# A fitted model's guesses for possibly hypothetical materials

Crystal; Symmetry; System; Method; Directionally averaged tensile surface stress [N/m]
InRh₂Sc₂; Immm, no. 71; (114) facet; ML-r²SCAN; 1.6
CaFeGe; P4/nmm, no. 129; (001) facet; ML-r²SCAN; 1.2
Ta6SbPt; I4/mmm; (118) surface; ML-r²SCAN; 2.9
Cu₃Hf₃S₈; R-3m, no. 166; (01-12) facet; ML-r²SCAN; 0.0
GeLa₄Sb₂; I-42d, no. 122; (001) facet; ML-r2SCAN+rVV10; 0.4
B₆Ba₂O₁₂Zn; P-1, no. 2; (001) facet; ML-r²SCAN; 0.0
La₂O₃SSr; R3m, no. 160; (11-20) facet; ML-r²SCAN; 0.3
Ca3Y(BO3)3; R-3; (0001) surface; ML-r²SCAN; 0.0
Co₂MnSi; Fm-3m, no. 225; (110) facet; ML-r²SCAN; 1.7
Ga₂Yb; Fd-3m, no. 227; (111) facet; ML-r²SCAN; 1.3
AuBaPtSn₂; P4/nmm, no. 129; (101) facet; ML-r²SCAN; 0.8
C₁₂H₁₀N₂; Pc, no. 7; (100) facet; ML-r2SCAN+rVV10; 0.1
FeCo3B4; C2/c; (11-2) surface; ML-r²SCAN; 4.2
Mg2PtRh5B2; P4/mbm; (100) surface; ML-r²SCAN; 1.6
Zn2Fe; I4/mmm; (001) surface; ML-r²SCAN; 1.4
SbSe₂; C2/m, no. 12; (001) facet; ML-r2SCAN+rVV10; 0.0